# Approximate values from a learned model for real and hypothetical materials (not first-principles results)

crystal  space group  theory  Young's modulus [GPa]
K3Tm2Cu4Br13  Pn-3  ML-r2SCAN+rVV10  24.8
K2SnI2Cl2  I4/mmm  ML-r2SCAN+rVV10  19.1